Estimates for ideal, clean interfaces

film of B13C2(0001) [R-3m] on Al(100) [Fm-3m] by estimated r2SCAN+rVV10 => work of separation 3.11 J/m²
film of PtSi(011) [Pnma] on LiH(100) [Fm-3m] by estimated r2SCAN+rVV10 (remark: this method failed a lab check: work of separation) => work of separation 0.77 J/m²